Ni$_4$Zr$_9$Hf$_3$S$_{21}$O$_7$ (P-3m1, #164) by ML-r2SCAN shifted to the HSE06 gap -> predicted absorption edge offset above E$_g$ 0.34 eV
KFe2PdBr8 (Cm) by ML-r2SCAN+U+rVV10 shifted to the HSE06 gap -> predicted absorption edge offset above E$_g$ 0.09 eV
C10H19I2N3 (P21) by ML-r2SCAN+rVV10 shifted to the HSE06 gap -> predicted absorption edge offset above E$_g$ 0.04 eV
NpGeMoBr$_6$ (P312, #149) by ML-r2SCAN+U+rVV10 shifted to the HSE06 gap -> predicted absorption edge offset above E$_g$ 0.15 eV
Y$_5$NaSe$_8$ (I-4, #82) by ML-r2SCAN shifted to the HSE06 gap -> predicted absorption edge offset above E$_g$ 0.34 eV
Ca$_3$B$_7$O$_{13}$Cl (P-1, #2) by ML-r2SCAN+U shifted to the HSE06 gap -> predicted absorption edge offset above E$_g$ 0.35 eV
Lu3BiS6 (Cmc21) by ML-r2SCAN+rVV10 shifted to the HSE06 gap -> predicted absorption edge offset above E$_g$ 0.24 eV
rubidium lithium scandium sulfide (Rb2LiSc3S6) (C2/c) by ML-r2SCAN+rVV10 shifted to the HSE06 gap -> predicted absorption edge offset above E$_g$ 0.74 eV
Cs2TaSBr5 (I4mm) by ML-r2SCAN+rVV10 shifted to the HSE06 gap -> predicted absorption edge offset above E$_g$ 0.37 eV
LiMg2(SeO3)2(OH) (P4mm) by ML-r2SCAN shifted to the HSE06 gap -> predicted absorption edge offset above E$_g$ 0.16 eV
In$_4$TiBaS$_9$ (Pmm2, #25) by ML-r2SCAN shifted to the HSE06 gap -> predicted absorption edge offset above E$_g$ 0.16 eV
RbSr$_4$As$_3$O$_{12}$ (C2/c, #15) by ML-r2SCAN shifted to the HSE06 gap -> predicted absorption edge offset above E$_g$ 0.42 eV